Surrogate-model predictions

Bi4Ge3O12 (110) covered by K2PtS2 (001) by estimated r2SCAN+rVV10 => interface separation energy 0.92 J/m2
CuAu(101) on TiSi2(001) (C49 structure) by estimated r2SCAN+rVV10 (remark: this method has passed no lab check, and failed one on pairs that react) => work of interfacial separation per unit area 2.65 J/m2
Sn (101) covered by bcc W (111) by estimated r2SCAN+rVV10 => interface separation energy 3.24 J/m2
LaLuO3 (001) covered by Ta2Si (101) by estimated r2SCAN+rVV10 (remark: this method failed a lab check: work of separation) => interface separation energy 2.23 J/m2
Pt(001) on Ti-ended Ti2GaC(0001) (211 MAX structure) by estimated r2SCAN+rVV10 (remark: this method has passed no lab check, and failed one on pairs that react) => work of interfacial separation per unit area 6.73 J/m2
Rh(111) on ZrSi(210) (FeB structure) by estimated r2SCAN+rVV10 (remark: this method has passed no lab check, and failed one on pairs that react) => work of interfacial separation per unit area 4.38 J/m2
P6/mmm VB2(10-12) on I4/mmm TaNi2(110) by estimated r2SCAN+rVV10 => interface separation energy 4.37 J/m2
Hf (0001) covered by RuB2 (110) by estimated r2SCAN+rVV10 => interface separation energy 5.47 J/m2
Ag (100) covered by VRh3 (100) by estimated r2SCAN+rVV10 => interface separation energy 3.24 J/m2
SnF3 (100) covered by Be (0001) by estimated r2SCAN+rVV10 (remark: this method failed a lab check: work of separation) => interface separation energy 0.64 J/m2
Li2Te (110) covered by ScPt3 (110) by estimated r2SCAN+rVV10 (remark: this method failed a lab check: work of separation) => interface separation energy 1.76 J/m2
I-42m Cu2ZnGeSe4(001) on Fm-3m CaO(100) by estimated r2SCAN+rVV10 => interface separation energy 0.78 J/m2
Pm-3m TmIn3(100) on Fm-3m Cs2SnCl6(100) by estimated r2SCAN+rVV10 (remark: this method failed a lab check: work of separation) => interface separation energy 0.32 J/m2
YB4 (100) covered by ZrIr3 (110) by estimated r2SCAN+rVV10 => interface separation energy 4.36 J/m2
Ta2Si (101) covered by La2BiO2 (103) by estimated r2SCAN+rVV10 => interface separation energy 1.91 J/m2
Sr (0001) covered by ZrSi2 (021) by estimated r2SCAN+rVV10 => interface separation energy 1.94 J/m2
V(110) on MgTiO3(0001) (ilmenite structure) by estimated r2SCAN+rVV10 (remark: this method failed a lab check: a work of adhesion's change between two substrates) => work of interfacial separation per unit area 2.13 J/m2
Cmc21 Bi2SiO5(100) on P21 HfZrO4(10-2) [ferroelectric hafnia (210)] by estimated r2SCAN+rVV10 => interface separation energy 1.86 J/m2
Tl2O (0001) covered by Mg3Sb2 (0001) by estimated r2SCAN+rVV10 => interface separation energy 0.43 J/m2
LiO (10-12) covered by Zr2Si (001) by estimated r2SCAN+rVV10 (remark: this method failed a lab check: work of separation) => interface separation energy 8.34 J/m2
LaH2 (111) covered by Ti9Se2 (100) by estimated r2SCAN+rVV10 => interface separation energy 1.89 J/m2
CuAu (101) on a MgB2 (10−11) substrate by estimated r2SCAN+rVV10 (remark: this method has passed no lab check, and failed one on pairs that react) => work of interfacial separation per unit area 2.55 J/m2
Ba (110) on an Al2SiO5 (001) substrate by estimated r2SCAN+rVV10 (remark: this method failed a lab check: a work of adhesion's change between two substrates) => work of interfacial separation per unit area 1.43 J/m2
TaAs2 (20-1) covered by LaSn3 (100) by estimated r2SCAN+rVV10 => interface separation energy 1.9 J/m2